# A fitted model's guesses for possibly hypothetical materials (not simulated directly)

[ML-r2SCAN+U] CsCeC2O6 [C2/c, No. 15]: CBM effective mass = 33 m_e
[ML-DFT-r2SCAN] Mo3SnCs2O12 [C2, No. 5]: CBM effective mass = 7.6 m_e
[ML-DFT-r2SCAN] KCsSbPN4 [P-42_1m, No. 113]: CBM effective mass = 0.48 m_e
[ML-DFT-r2SCAN] LiAgF4 [I4/mcm]: CBM effective mass = 3.2 m_e
[ML-r2SCAN+U+rVV10] RbCaMnBr5 [C2/c]: CBM effective mass = 0.52 m_e
[ML-r2SCAN+rVV10] La7Te6Au3S6 [Cmc2_1, No. 36]: CBM effective mass = 0.69 m_e
[ML-r2SCAN+rVV10] Ba2OS [R3m, No. 160]: CBM effective mass = 0.59 m_e
[ML-r2SCAN+rVV10] RbNaCe2Se4 [P2/m]: CBM effective mass = 17.3 m_e
[ML-r2SCAN+rVV10] B8H10CdK2N2 [P2_13, No. 198]: CBM effective mass = 1.64 m_e
[ML-r2SCAN+rVV10] HfY2Rb2Te6 [C2/m, No. 12]: CBM effective mass = 0.62 m_e
[ML-r2SCAN+U] LiNiH9C2O10 [P-1, No. 2]: CBM effective mass = 17.4 m_e
[ML-r2SCAN+rVV10] CuH18C33N11 [P21/c]: CBM effective mass = 5.4 m_e
[ML-r2SCAN+rVV10] TiMn7Cd7Se16 [P-4m2]: CBM effective mass = 0.89 m_e
[ML-r2SCAN+U, without spin-orbit coupling, over all directions] monoclinic Ca3SiO5 [Cm, No. 8]: CBM effective mass = 0.51 m_e
[ML-r2SCAN+U] NbCrRa2O6 [Fm-3m, No. 225]: CBM effective mass = 0.87 m_e
[ML-DFT-r2SCAN] Mn4PbSr4O11 [P-1, No. 2]: CBM effective mass = 1.03 m_e
[ML-DFT-r2SCAN] Ca4Al6O12S [I-43m]: CBM effective mass = 0.44 m_e
[ML-r2SCAN+rVV10] GeSi2As3 [Cm, No. 8]: CBM effective mass = 0.35 m_e
[ML-r2SCAN+rVV10] YKP2Se6 [P2_12_12_1, No. 19]: CBM effective mass = 1.65 m_e
[ML-DFT-r2SCAN] Hf7AgSrO16 [P1, No. 1]: CBM effective mass = 8.1 m_e
[ML-DFT-r2SCAN] Al3SnH4RhF12 [P2_1/c, No. 14]: CBM effective mass = 7.2 m_e
[ML-DFT-r2SCAN] CsAlSn3O8 [P-1]: CBM effective mass = 0.37 m_e
[ML-r2SCAN+rVV10] C4H7Ba2O3AsZn [P2_12_12_1, No. 19]: CBM effective mass = 2.13 m_e
[ML-r2SCAN+rVV10] MgCuRbS2 [Cmme, No. 67]: CBM effective mass = 0.48 m_e
[ML-HSE06 with spin-orbit coupling where it matters, over all directions] Sr2P2O7 [Cmc2_1, No. 36]: CBM effective mass = 0.51 m_e
[ML-r2SCAN+rVV10] Cs3K3SnBr8 [R-3m]: CBM effective mass = 0.87 m_e
[ML-r2SCAN+rVV10] C5H4MgN2O5 [R3, No. 146]: CBM effective mass = 6.8 m_e
[ML-r2SCAN+rVV10] Pb2SnGeTe4 [Cm]: CBM effective mass = 0.201 m_e
[ML-r2SCAN+rVV10] GaCs2Sb2 [Pnma, No. 62]: CBM effective mass = 0.99 m_e
[ML-r2SCAN+rVV10] C5K5AuO4 [P2_1/c, No. 14]: CBM effective mass = 1.30 m_e
[ML-r2SCAN+U] NiSO4 [C2/c, No. 15]: CBM effective mass = 13.9 m_e
[ML-DFT-r2SCAN] Cu3Zn7Ac3CsP9 [Pnma, No. 62]: CBM effective mass = 0.46 m_e